Surrogate-model predictions

{"formula": "alpha-SnO", "sg": "P4/nmm, No. 129", "case": "Nb_{Sn}–Feᵢ complex", "xc": "ML-predicted hybrid DFT (HSE06)", "binding energy (positive if they attract) (Nb_Sn(+1) + Fe_i(0) → Nb_Sn–Fe_i(+1)) [eV]": 0.08}